Throughout this document, values are a machine-learned model's estimates of what the named functional would produce, not calculations or measurements. Some random noise has been added.

For an interstitial vanadium atom paired with Co at a site normally held by Hf at nearest-neighbour distance in monoclinic HfO2, we find the ML-predicted HSE06 binding energy (neutral pair relative to its separate neutral parts, positive if bound) to be 6.5 eV.
Applied to the Sb(0001)-on-wurtzite-type ZnO(10-10) interface carrying an amount of Cl equivalent to 1.00 ML (remark: this method failed a lab check: a work of adhesion's change between two substrates), ML-predicted r2SCAN+rVV10 gives the relaxed adhesion energy (work per area to split the interface, minimized over which surface keeps the impurity) as about 0.4 J/m².
Note on an extra Pd atom between lattice sites and a single S atom replacing Si on neighbouring sites in SiGe, ordered as zinc blende (the real alloy is random): defect-pair binding energy (all species neutral, positive for attraction) with ML-predicted HSE06 is 0.5 eV.
ML-predicted r2SCAN+rVV10 predicts the separation energy per unit area (after relaxation, impurity kept on the side that minimizes the energy) for the interface between Na(110) and fluorite-type SrF2(111) containing 7.0 atoms of O per square nanometre (remark: this method failed a lab check: a work of adhesion's change between two substrates) to be 0.63 J/m2.
The ML-predicted r2SCAN segregation energy (dopant energy at the best interface site minus that inside the semiconductor) for a substitutional C atom at an interface site in the Os/Ge(111) stack (remark: an idealized interface) is -0.3 eV.
The relaxed work of separation (impurity left on the energetically preferred surface) that ML-predicted r2SCAN assigns to the La(111)/B-ended ZrB2(0001) (aluminium diboride structure) interface after the addition of an amount of O equivalent to 1 ML (remark: not checked against measurements) is about 0.45 J/m2.
Applied to substitutional Ga on the Si site in the first coordination shell of an extra S atom between lattice sites in Si2N2O (Cmc21), ML-predicted HSE06 gives the pair binding energy (energy of the isolated neutral defects minus that of the neutral pair) as about 2.39 eV.
For the trapping energy (energy released when the neutral cluster binds one more neutral interstitial) for silicon containing the Ag_i defect attached to the Sn3V cluster, the ML-predicted HSE06 value is 2.7 eV.
